monoclinic Sr₂InSbO₆ (C2/m, #12) was studied in ML-r2SCAN+U, where its elastic modulus c13 equals 113 GPa.
The (10-12) facet of hexagonal plutonium triiodide (P6₃/mmc, #194) (from the bulk band edges) was studied in ML-HSE06, where its EA equals 4.74 eV.
Within ML-r2SCAN, monoclinic CuCdGaTe₃ (Cm, #8) is found to have a mean longitudinal optical phonon energy of 21.3 meV.
orthorhombic SrV₆O₁₁ (Cmcm, #63) was studied in ML-r2SCAN+U, where its net magnetization equals 0.521 μ_B/atom.
Rb3KRu2O8 (P-3m1) was studied in ML-r2SCAN, where its mass per unit volume equals 3.79 g/cm³.
Within ML-HSE06, perovskite gadolinium orthogallate is found to have an energy by which FM order is favored over the best competing order of -3 meV per magnetic atom.
Within ML-r2SCAN+rVV10, triclinic LaCeZnSbSe₃S₃ (P-1, #2) is found to have a K of 41 GPa.
Within ML-r2SCAN, orthorhombic Ag₂HgGeS₄ (Pmn2₁, #31) is found to have a vibrational Helmholtz free energy at 100 K of 23.3 meV per atom.